Task: estimate the ML-r2SCAN result for YRu$_3$Ge$_2$ in P6/mmm, No. 191.
Answer: imaginary part of the dielectric constant due to interband transitions at 5 eV 7.70

Task: estimate the ML-r2SCAN result for Ca$_3$MgZn$_5$Ga$_{15}$Ni$_8$ in Pm, No. 6.
Answer: imaginary part of the dielectric constant due to interband transitions at 5 eV 7.42

Q: What does ML-r2SCAN give for Rh$_5$MgV$_6$ in P4$_2$/m, No. 84?
A: The imaginary part of the dielectric constant due to interband transitions at 5 eV is 9.6.

Q: What does ML-r2SCAN give for NbV3B3Mo10 in I4cm?
A: The imaginary part of the dielectric constant due to interband transitions at 5 eV is 16.8.

Task: estimate the ML-r2SCAN result for CaCu2Al in Fm-3m.
Answer: imaginary part of the dielectric constant due to interband transitions at 5 eV 5.93

Task: estimate the ML-r2SCAN result for ZrFe4Ag5Sb2 in Imm2.
Answer: imaginary part of the dielectric constant due to interband transitions at 5 eV 7.47

Q: What does ML-r2SCAN give for Ba7Ga3N2 in Cmmm?
A: The imaginary part of the dielectric constant due to interband transitions at 5 eV is 3.92.

Task: estimate the ML-r2SCAN result for Y$_3$Sc$_3$Cu$_{14}$Ni$_4$ in R-3m, No. 166.
Answer: imaginary part of the dielectric constant due to interband transitions at 5 eV 6.38